A fitted model's guesses for real and hypothetical materials

Crystal	Symmetry	Functional	Widest phonon gap [cm-1]
Ca2GeO4	I4/mmm, No. 139	ML-DFT (r2SCAN)	15
Nb3Ag4	Immm, No. 71	ML-DFT (r2SCAN)	0